Surrogate-model predictions for known or invented materials (not calculations)

crystal  functional  remark  estimated optical band gap (Tauc) [eV]
glassy Ge₃Se₃₂S₆₅ (at.%)  ML-r2SCAN with HSE06's shift  a learned potential made the glass; this method failed a lab check  2.04
amorphous Al79Ni18Si3 oxide  ML-r2SCAN with HSE06's shift  a learned potential made the glass; this method failed a lab check  4.75
glassy (TeO₂)₀.₉₁₉(Ta₂O₅)₀.₀₈₁  ML-r2SCAN with HSE06's shift  a learned potential made the glass; this method failed a lab check  3.61
amorphous Sn48In38W14 oxide  ML-r2SCAN with HSE06's shift  a learned potential made the glass; this method failed a lab check  3.01
glassy (Al₂O₃)₀.₄₉₃(SiO₂)₀.₃₅₈(BaO)₀.₁₄₉  ML-r2SCAN with HSE06's shift  a learned potential made the glass; this method failed a lab check  6.01
amorphous Hf78Ti22 oxide  ML-r2SCAN with HSE06's shift  a learned potential made the glass; this method failed a lab check  4.31
glassy Si₁₃Se₂₆S₆₁ (at.%)  ML-r2SCAN with HSE06's shift  a learned potential made the glass; this method failed a lab check  2.05
amorphous Al54Ca30Si16 oxide  ML-r2SCAN with HSE06's shift  a learned potential made the glass; this method failed a lab check  5.80
glassy Ge₁₃Te₂₃S₆₄ (at.%)  ML-r2SCAN with HSE06's shift  a learned potential made the glass; this method failed a lab check  1.35
glassy (TiO₂)₀.₅₈(HfO₂)₀.₂₂(MgO)₀.₂  ML-r2SCAN with HSE06's shift  a learned potential made the glass; this method failed a lab check  4.21
glassy (TiO₂)₀.₆₅₂(ZrO₂)₀.₂₄₃(Ga₂O₃)₀.₁₀₅  ML-r2SCAN with HSE06's shift  a learned potential made the glass; this method failed a lab check  4.17
amorphous Mo63La29B8 oxide  ML-r2SCAN with HSE06's shift  a learned potential made the glass; this method failed a lab check  4.21
glassy Ga₆Sb₁₄Se₈₀ (at.%)  ML-r2SCAN with HSE06's shift  a learned potential made the glass; this method failed a lab check  1.25
amorphous Fe47Si36Ba17 oxide  ML-r2SCAN with HSE06's shift  a learned potential made the glass; this method failed a lab check  4.38
glassy (SiO₂)₀.₇₉₅(Nb₂O₅)₀.₁₇(BaO)₀.₀₃₅  ML-r2SCAN with HSE06's shift  a learned potential made the glass; this method failed a lab check  4.78
glassy Al₃₂Se₃₃S₃₅ (at.%)  ML-r2SCAN with HSE06's shift  a learned potential made the glass; this method failed a lab check  2.65
amorphous Zr53Al28Hf19 oxide  ML-r2SCAN with HSE06's shift  a learned potential made the glass; this method failed a lab check  5.27
amorphous Si62Co14Mg12Ba12 oxynitride with 20% N  ML-r2SCAN with HSE06's shift  a learned potential made the glass; this method failed a lab check  4.56
glassy Zr₀.₅₈Hf₀.₂₇La₀.₁₅O₀.₃₂N₁.₀₇  ML-r2SCAN with HSE06's shift  a learned potential made the glass; this method failed a lab check  2.73
glassy Sb₆₈Te₁₅Se₁₇ (at.%)  ML-r2SCAN with HSE06's shift  a learned potential made the glass; this method failed a lab check  0.33
amorphous S13Ge6Se81  ML-r2SCAN with HSE06's shift  a learned potential made the glass; this method failed a lab check  1.60
glassy Ag₆Si₉Te₅₂Se₃₃ (at.%)  ML-r2SCAN with HSE06's shift  a learned potential made the glass; this method failed a lab check  0.60
glassy (HfO₂)₀.₆₄₉(Ta₂O₅)₀.₂₉₉(GeO₂)₀.₀₅₂  ML-r2SCAN with HSE06's shift  a learned potential made the glass; this method failed a lab check  4.87
amorphous Ge44Sb4Ta20Se32  ML-r2SCAN with HSE06's shift  a learned potential made the glass; this method failed a lab check  1.18
glassy (Ga₂O₃)₀.₃₀₈(SiO₂)₀.₄₉₆(Al₂O₃)₀.₁₉₅  ML-r2SCAN with HSE06's shift  a learned potential made the glass; this method failed a lab check  4.50
melt-quenched amorphous Zn0.54W0.26Ga0.2O1.62  ML-r2SCAN with HSE06's shift  a learned potential made the glass; this method failed a lab check  3.93
amorphous Nb50La33Ge17 oxide  ML-r2SCAN with HSE06's shift  a learned potential made the glass; this method failed a lab check  4.54
amorphous Al69Ba19Si12 oxynitride with 34% N  ML-r2SCAN with HSE06's shift  a learned potential made the glass; this method failed a lab check  4.36
amorphous Zr74Al26 oxide  ML-r2SCAN with HSE06's shift  a learned potential made the glass; this method failed a lab check  5.22
glassy Ga₉Ge₁₆Te₇₅ (at.%)  ML-r2SCAN with HSE06's shift  a learned potential made the glass; this method failed a lab check  0.62
glassy (In₂O₃)₀.₄₇₁(GeO₂)₀.₃₀₉(SnO₂)₀.₁₆₂(WO₃)₀.₀₅₉  ML-r2SCAN with HSE06's shift  a learned potential made the glass; this method failed a lab check  2.68
glassy Ge₃₇Si₉Te₁₈Se₃₆ (at.%)  ML-r2SCAN with HSE06's shift  a learned potential made the glass; this method failed a lab check  0.84